Machine-learning estimates, not calculations

Calculations on Mn on Si's site next to P on Si's site in 4H-SiC (P63mc) with surrogate DFT-HSE06 yield a complex binding energy ((Mn_Si–P_Si)^× formed from Mn_Si′ + P_Si^•, positive = bound) of 0.6 eV.

With surrogate DFT-HSE06, we obtain for a carbon–silicon defect pair (C_O–Si_Sn) in rutile SnO2 a complex binding energy (neutral defects, positive = bound) of 1.36 eV.

Calculations on Zr on Ga's site next to interstitial K in zinc-blende GaSb (F-43m) with ML-estimated DFT-HSE06 yield a complex binding energy (neutral defects, positive = bound) of 0.04 eV.

Calculations on a magnesium–molybdenum defect pair (Mg_Hf–Mo_Hf) in o-HfO2 (Pca21) with ML-DFT-HSE06 yield a complex binding energy (Fermi level at the host's own trapped hole's level, positive = bound) of 0.13 eV.

With ML-DFT-HSE06, we obtain for a cadmium–lanthanum defect pair (Cd_Zr–La_Zr) in monoclinic ZrO2 a complex binding energy ((Cd_Zr–La_Zr)′ formed from Cd_Zr^× + La_Zr′, positive = bound) of 0.87 eV.

Calculations on an arsenic–hydrogen defect pair (As_O–H_i) in quartz (SiO2) (P3221) with estimated DFT-HSE06 yield a complex binding energy ((As_O–H_i)^× formed from As_O′ + H_i^•, positive = bound) of 3.08 eV.

Calculations on a beryllium–copper defect pair (Be_i–Cu_i) in InP with ML-predicted DFT-HSE06 yield a complex binding energy (Fermi level at the conduction band minimum, positive = bound) of 0.43 eV.

Calculations on Cd on Ga's site next to Ti on Ga's site in wurtzite GaN (P63mc) with ML-DFT-HSE06 yield a complex binding energy ((Cd_Ga–Ti_Ga)^• formed from Cd_Ga^× + Ti_Ga^•, positive = bound) of 0.25 eV.